Machine-learning estimates, not calculations

We ran ML-predicted HSE06 on a nitrogen interstitial next to an oxygen-on-sulfur substitution in molybdenite (molybdenum(IV) sulfide) in P6_3/mmc and found that its binding energy (positive if they attract) (O_S(0) + N_i(-1) → O_S–N_i(-1)) is 0.48 eV.